# A fitted model's guesses for possibly hypothetical materials

We ran ML-DFT-r2SCAN on orthorhombic CaCuSn3 in No. 65 and found that its Drude plasma frequency is 4.40 eV.